Estimated by a model fitted to DFT

When a Sc–N defect pair (Sc_Ga–Nᵢ) in α-GaN is calculated with estimated HSE06 hybrid DFT (remark: shallow levels aren't counted), the transition level ε(+1/0) measured from the VBM is 1.69 eV. We ran ML-HSE06 hybrid DFT on a Mo–H defect pair (Mo_Zr–Hᵢ) in monoclinic O₂Zr (remark: shallow levels aren't counted) and found that its transition level ε(−2/−3) measured from the VBM is 5.21 eV. We ran ML-HSE06 hybrid DFT on a Li–N defect pair (Liᵢ–Nᵢ) in monoclinic HfO₂ (space group P2₁/c) and found that its binding energy E_b (> 0 is attractive) for Liᵢ• + Nᵢ•• ⇌ (Liᵢ-Nᵢ)••• is -0.17 eV. When Na on Si's site next to a vacancy of N in beta-Si3N4 (space group P63/m) is calculated with ML-HSE06 hybrid DFT (remark: shallow levels aren't counted), the transition level ε(+2/0) measured from the VBM is 0.9 eV. When a B–vacancy defect pair (B_C–V_C) in cubic diamond (C) is calculated with ML-predicted HSE06 hybrid DFT, the binding energy E_b (> 0 is attractive) for neutral defects is 3.88 eV. When a Ge–P defect pair (Ge_Hf–P_Si) in zircon-type HfO₄Si is calculated with ML-HSE06 hybrid DFT (remark: shallow levels aren't counted), the transition level ε(−1/−3) measured from the VBM is 6.1 eV. We ran estimated HSE06 hybrid DFT on Hf on Si's site next to O on C's site in 4H-SiC (space group P63mc) and found that its binding energy E_b (> 0 is attractive) for neutral defects is 1.41 eV. When a K–Nb defect pair (K_Ga–Nb_Ga) in beta-Ga₂O₃ (space group C2/m) is calculated with ML-predicted HSE06 hybrid DFT (remark: shallow levels aren't counted), the transition level ε(0/−1) measured down from the CBM is 0.5 eV. When a Cl–Sr defect pair (Cl_Sb–Sr_Ga) in zincblende GaSb (space group F-43m) is calculated with ML-estimated HSE06 hybrid DFT, the binding energy E_b (> 0 is attractive) for Fermi level in the middle of the gap is 1.31 eV. When a F–Sn defect pair (F_O–Sn_Al) in α-Al₂O₃ is calculated with ML-predicted HSE06 hybrid DFT, the binding energy E_b (> 0 is attractive) for F_O• + Sn_Al′ ⇌ (F_O-Sn_Al)× is 1.39 eV. We ran estimated HSE06 hybrid DFT on a Cl–F defect pair (Cl_S–F_S) in 2H-MoS₂ (remark: shallow levels aren't counted) and found that its transition level ε(+2/+1) measured from the VBM is 0.22 eV. When Hf migration by the interstitial mechanism in AlN (space group P63mc) (wurtzite, charge +2) is calculated with surrogate r2SCAN meta-GGA, the migration barrier is 1.97 eV.